K2AgF4 (P2_1/c) by ML-DFT-r2SCAN -> static dielectric constant 6.03
SrHf(BO3)2 (R-3) by ML-r2SCANh -> static dielectric constant 10.7
Ba3Ho2Cu2PdO10 (C2/m) by ML-r2SCAN and HSE06 -> static dielectric constant 15.3
BaTaF7 (Pa-3) by ML-DFT-r2SCAN -> static dielectric constant 9.6
Cs3RbCu2P2 (P1) by ML-HSEsol -> static dielectric constant 11.4
AuAlGeSiC4 (Pc) by ML-r2SCAN+rVV10 -> static dielectric constant 12.5
KNaY2O4 (P2_1/c) by ML-DFT-r2SCAN -> static dielectric constant 13.8
Zn3BeS4 (P-43m) by ML-r2SCAN and r2SCAN+rVV10 -> static dielectric constant 8.4
Ag2Ga2Se3O (C2) by ML-r2SCANh -> static dielectric constant 10.5
Ca6TeS5 (C2/m) by ML-r2SCAN and r2SCAN+rVV10 -> static dielectric constant 11.3
BaAl2(PO4)2F2 (P2_12_12_1) by ML-DFT-r2SCAN -> static dielectric constant 7.9
MgGa2Te4 (I-4) by ML-r2SCAN and r2SCAN+rVV10 -> static dielectric constant 10.3
Ca3Pb4Se7 (R3) by ML-r2SCAN and r2SCAN+rVV10 -> static dielectric constant 49.1
Ag3InF6 (R-3c) by ML-DFT-r2SCAN -> static dielectric constant 8.5
BaGe(AsO3)2 (C2/m) by ML-DFT-r2SCAN -> static dielectric constant 9.9
Ba3Cr2Se6 (R-3c) by ML-DFT-r2SCAN -> static dielectric constant 16.7